{"formula": "hexagonal Na₃S₂", "sg": "P6₃mc", "xc": "ML-r2SCAN+rVV10", "cohesion energy [eV/atom]": 3.00}
{"formula": "monoclinic Sc₃NiPd", "sg": "P2₁/m", "xc": "ML-DFT (r2SCAN)", "cohesion energy [eV/atom]": 4.71}